These calculated values have been blurred a little, so none is exact

approximate HSE06 gives the O_N substitutional defect as a nearest neighbour of substitutional C on the N site in beta-Si3N4 (remark: C_N–O_N(-2) has rearranged away from the named sites; the host may rearrange around C_N–O_N(-2); the host may rearrange around O_N(-1)) a binding energy associated with C_N(-1) + O_N(-1) → C_N–O_N(-2) of -0.31 eV.